Surrogate-model predictions

{"formula": "Pd(111) on top of Li3PO4(010)", "xc": "ML-r2SCAN+rVV10", "remark": "this method failed a lab check: a work of adhesion's change between two substrates", "work of separation [J/m²]": 0.75}
{"formula": "R-3c LaCuO3(10-14) on Fd-3m YPt2(110)", "xc": "ML-r2SCAN+rVV10", "work of separation [J/m²]": 3.5}
{"formula": "TaSi2(10-10) [P6_422]/Rh2P(100) [Fm-3m] interface", "xc": "ML-r2SCAN+rVV10", "work of separation [J/m²]": 5.22}
{"formula": "Pnma Ir2Si(001) on I4/mmm La2O2Te(102)", "xc": "ML-r2SCAN+rVV10", "remark": "this method failed a lab check: work of separation", "work of separation [J/m²]": 1.37}
{"formula": "HoTl(100) [Pm-3m]/Sr(10-10) [P6_3/mmc] interface", "xc": "ML-r2SCAN+rVV10", "work of separation [J/m²]": 1.69}
{"formula": "PtCoO2(01-12) [R-3m]/Nb2Se3(10-1) [P2_1/m] interface", "xc": "ML-r2SCAN+rVV10", "work of separation [J/m²]": 0.75}
{"formula": "CrO2(110) [P4_2/mnm]/Au(110) [Fm-3m] interface", "xc": "ML-r2SCAN+rVV10", "work of separation [J/m²]": 1.34}
{"formula": "Cu2GeTe3(121) [Imm2]/V8N(100) [P4_2/mnm] interface", "xc": "ML-r2SCAN+rVV10", "work of separation [J/m²]": 3.1}
{"formula": "Pm-3m MgPd(100) on Cmcm NiB(111)", "xc": "ML-r2SCAN+rVV10", "work of separation [J/m²]": 3.2}
{"formula": "CuAl2(211) [I4/mcm]/ScGe(010) [Cmcm] interface", "xc": "ML-r2SCAN+rVV10", "work of separation [J/m²]": 2.17}
{"formula": "ZrMo2(100) [Fd-3m]/Re(10-11) [P6_3/mmc] interface", "xc": "ML-r2SCAN+rVV10", "work of separation [J/m²]": 5.43}
{"formula": "Pm-3m TiTc(111) on F-43m CdSe(111)A", "xc": "ML-r2SCAN+rVV10", "remark": "this method failed a lab check: work of separation", "work of separation [J/m²]": 2.6}
{"formula": "Cr(100) [Im-3m]/NdTe(100) [Fm-3m] interface", "xc": "ML-r2SCAN+rVV10", "work of separation [J/m²]": 1.5}
{"formula": "Y3Ge5(011) [Fdd2]/TbMg(100) [Pm-3m] interface", "xc": "ML-r2SCAN+rVV10", "work of separation [J/m²]": 2.3}
{"formula": "YSi2(10-11) [P6/mmm]/AgAlTe2(101) [I-42d] interface", "xc": "ML-r2SCAN+rVV10", "remark": "this method failed a lab check: work of separation", "work of separation [J/m²]": 0.7}
{"formula": "MoSi2(110) [I4/mmm]/ZrTe3(001) [P2_1/m] interface", "xc": "ML-r2SCAN+rVV10", "work of separation [J/m²]": 1.23}
{"formula": "Ti3AlC(100) [Pm-3m]/MoTe2(0001) [P6_3/mmc] interface", "xc": "ML-r2SCAN+rVV10", "remark": "this method failed a lab check: work of separation", "work of separation [J/m²]": 0.98}
{"formula": "I-4 Ni3P(110) on F-43m LuNiSb(110)", "xc": "ML-r2SCAN+rVV10", "remark": "this method failed a lab check: work of separation", "work of separation [J/m²]": 2.4}
{"formula": "Si3N4(10-10) [P31c]/NaI(110) [Fm-3m] interface", "xc": "ML-r2SCAN+rVV10", "work of separation [J/m²]": 1.01}
{"formula": "Mo(111) [Im-3m]/FeNi(101) [P4/mmm] interface", "xc": "ML-r2SCAN+rVV10", "work of separation [J/m²]": 4.11}
{"formula": "MgPd(110) [Pm-3m]/GaSb(110) [F-43m] interface", "xc": "ML-r2SCAN+rVV10", "remark": "this method failed a lab check: work of separation", "work of separation [J/m²]": 1.48}
{"formula": "F-43m Li2AgSb(100) on Imm2 SrSi6N8(100)", "xc": "ML-r2SCAN+rVV10", "work of separation [J/m²]": 1.45}
{"formula": "TiRe(111) [Pm-3m]/Y5Ge3(0001) [P6_3/mcm] interface", "xc": "ML-r2SCAN+rVV10", "work of separation [J/m²]": 3.45}
{"formula": "VIr3(100) [Pm-3m]/LaZn(110) [Pm-3m] interface", "xc": "ML-r2SCAN+rVV10", "work of separation [J/m²]": 4.12}